Estimates, from a fitted model

Columns: ML-estimated band gap [electron-volts]; ML-estimated polycrystalline shear modulus [GPa]; ML-estimated characteristic Debye temperature [K]; ML-estimated room-temperature thermal conductivity [W/(m K)]; ML-estimated bulk modulus [gigapascals]
CdCsLuS$_3$ = 3.22 17.5 190 1.10 29.6
V$_3$Ge$_{10}$Rh$_4$O$_{14}$ = 1.04 50 388 2.63 89
LiCu$_3$TiO$_4$ = 2.20 35.2 382 1.57 100
Tm(InS2)3 = 1.26 27.9 265 1.22 72
La2VCdO6 = 1.21 49.7 379 2.05 142
KSmSiTe$_4$ = 1.49 10.5 148 0.72 19.6
CsFeSiO$_4$ = 3.23 24.4 331 2.89 46.4
GaSb$_{0.73}$As$_{0.27}$ = 0.66 36.6 286 10.8 61
LaO$_2$ = 4.47 61 412 6.0 146
Er$_4$Si$_2$Se$_3$O$_7$ = 3.04 57 351 2.44 119
K0.4Ag0.6Cd4Ga5O12 = 3.24 41.1 359 4.09 136
Na$_2$Zn$_2$Ge$_2$IrO$_9$ = 2.82 32.4 366 2.42 89
K$_2$ZrI$_6$ = 2.22 6.0 116 0.58 11.7
Sr$_2$SmNbO$_6$ = 3.86 67 428 1.96 135
Ge$_{0.9}$Zr$_{0.1}$P$_2$Se$_6$ (R3, no. 146) = 1.79 8.7 156 1.24 17.3
Ge$_{0.5}$TePb$_{0.5}$ = 0.49 13.4 150 0.76 31.2